# Learned estimates of DFT results for materials that may not exist (not simulated directly)

1. Al0.1875Ga0.8125As/AlP on ZnSe0.8125Te0.1875(001): ML-HSE06 + SOC (remark: this method failed a lab check) valence band discontinuity ΔE_v (positive if higher in Al₀.₁₈₇₅Ga₀.₈₁₂₅As) 0.78 eV
2. C2/c Ta₂O₅(110) covered by Pm3̄n Nb₃Sn(110), lattice match 2: ML-r²SCAN+rVV10 (remark: this method failed a lab check) work of separation 2.68 J m-2
3. HfTi (space group Pm3̄m), (310) face: ML-PBEsol work function Φ 3.61 eV
4. SrCaSn (space group Pnma), Sb at the Sn position: ML-r²SCAN with HSE06 band edges (remark: further charges may be stable) ε(+/0) − E_v 0.67 eV
5. BaMnF₄ (space group I4/mcm): ML-r²SCAN+U hole effective mass 16.4 m_e
6. Mg2AlO2(BO3) (space group P2/m), Nb on B's site: ML-HSE06 (remark: further charges may be stable) ε(+/0) − E_v 3.79 eV
7. a-Si₃₂Sb₉Se₅₉: an ML model of a learned potential density 3.41 g/cm^3
8. CoSb₂Te₅ (space group P1̄): ML-r²SCAN+rVV10 estimated electronic band gap 0.00 eV
9. SrSbAsO₆ (space group P312), pair of As_Sr and Sr_As antisite defects, charge: 0: ML-r2SCAN formation energy of a close antisite pair 7.90 eV
10. LaMgIn₃O₇ (space group Cmme): ML-r²SCAN+U and HSE06 ε_∞ 3.93
11. Pd in Ru at 550 K: ML-r2SCAN ΔG_seg (bulk → GB) -0.39 eV
12. P63/mmc MoTe2(0001) on I-42d AgAlTe2(103): ML-r²SCAN+rVV10 with HSE06 band edges valence band discontinuity ΔE_v (positive if higher in MoTe₂) 0.31 eV
13. Y₈GeTe₄S₃ (space group R3̄m): ML-r2SCAN shear modulus G 45.3 GPa
14. MgSc2TiS6 (space group R-3), interstitial S: ML-r²SCAN with HSE06 band edges (remark: further charges may be stable) ε(+/0) − E_v 0.46 eV
15. Pm3̄m Ti₃InN(110) covered by P6₃/mmc Ho(101̄1): ML-r²SCAN+rVV10 (remark: this method failed a lab check) work of separation 3.12 J m-2
16. MoGa (space group P3̄m1): ML-r2SCAN ΔE_f -0.05 eV atom⁻¹
17. Sc₃Co₄Mg₂In₃ (space group I4/mmm): ML-r2SCAN bulk modulus 79 GPa
18. RbBr (space group Fm-3m), (100) surface: ML-r²SCAN+rVV10 IP 6.18 eV
19. ZnHg2(CN)4 (space group C2/c): ML-r2SCAN ε_∞ 3.32
20. InAlN (In content 31.25%)/Mg₀.₁₂₅Cd₀.₁₂₅Zn₀.₇₅O heterojunction on ZnO(0001): ML-HSE06 + SOC (remark: this method failed a lab check) conduction band discontinuity ΔE_c (positive if higher in Mg₀.₁₂₅Cd₀.₁₂₅Zn₀.₇₅O) -0.37 eV
21. BeGa₂O₄ (space group Fd3̄m), Be vacancy hopping, ion charge: 2, path: the easiest: ML-r²SCAN on a learned potential's paths E_m 1.48 eV
22. amorphous Sr46Zr36Si18 oxide: ML-r²SCAN with HSE06's shift (remark: a learned potential made the glass; this method failed a lab check) estimated optical band gap (Tauc) 5.39 eV
23. AgWO₄ (space group P2₁/c): ML-r2SCAN bulk modulus 124 GPa
24. In₀.₂₅Ga₀.₇₅As₀.₆₂₅P₀.₃₇₅/CdS heterojunction on ZnSe(001): ML-HSE06 + SOC (remark: this method failed a lab check) conduction band discontinuity ΔE_c (positive if higher in CdS) -0.54 eV
25. P1̄ Fe₃Al₂Si₃(001)/R3̄m Bi₂GeTe₄(0001) interface: ML-r²SCAN+rVV10 with HSE06 band edges valence band discontinuity ΔE_v (positive if higher in Fe₃Al₂Si₃) 0.48 eV
26. SmRu3B2 (space group P6/mmm), (10-10) surface: ML-PBEsol work function Φ 3.69 eV
27. Co₃InC (space group Cmcm): ML-r2SCAN ΔE_f 0.18 eV atom⁻¹
28. Pnma Cr3C2(001) on Pa-3 MgTe2(110): ML-r²SCAN+rVV10 with HSE06 band edges (remark: this method failed a lab check) Φ_Bn 0.62 eV
29. In₁₇O₂₁N₃ (space group P1), N on the In site: ML-HSE06 (remark: further charges may be stable) ε(+/0) − E_v 1.05 eV
30. SnIrSe (space group P2₁), (201̄) face, from the bulk band edges: ML-r²SCAN+rVV10 IP 4.96 eV
31. TlScGeS₄ (space group P2₁): ML-r2SCAN hole effective mass 1.05 m_e
32. Ca2LaNbO6 (space group Pc), Cr on Nb's site, in the growth that favours it most: ML-r²SCAN with HSE06 band edges (remark: further charges may be stable) defect formation enthalpy with the Fermi energy at midgap -0.05 eV